In place of calculations or measurements, all entries below give a machine-learned model's estimate of what the named method would yield. Some random noise has been added.

The estimated r²SCAN+rVV10 value of the work of separation for iridium(001) on β-gallia-type alumina(100) with B at a coverage of 0.44 ML between them (remark: this method failed a lab check: a work of adhesion's change between two substrates) is 0.93 J/m².
Our estimated DFT-HSE06 estimate of the association energy (energy cost of separating the pair) for neutral pair from neutral constituents for the complex formed by Ni at the Cu position and C in an interstitial position (Ni_Cu–C_i) in Cu2O (Pn-3m) is 1.3 eV.
If estimated DFT-r2SCAN is used for S at an interstitial site in the interfacial region of nickel germanide/silicon(111) (remark: an idealized interface), the resulting segregation energy (negative when the best interface site is more stable than a site inside the semiconductor) is about -1.5 eV.
Method: estimated DFT-r2SCAN; property: interface segregation energy (referenced to the dopant inside the semiconductor, negative if the best interface site attracts it); structure: one F atom in an interstitial position at the silicon(111) face beneath a layer of RhSn (relaxed from COD 1538742) (remark: an idealized interface); value: about -1.72 eV.
We consider N on a host lattice site at the boundary between germanium(100) and a film of pentavanadium trisilicide (remark: an idealized interface), for which the estimated DFT-r2SCAN dopant segregation energy (positive if the dopant prefers the semiconductor interior to every interface site) is about -3.89 eV.
Modelling tantalum hemicarbide (011̄2) covered first with 8.8 F atoms per square nanometre and then with nickel monoaluminide (110) (remark: this method has passed no lab check, and failed one on pairs that react) with estimated r²SCAN+rVV10, one finds that the film-substrate work of separation (including relaxation, with the impurity remaining on the surface where it is more stable) is 1.1 J/m².
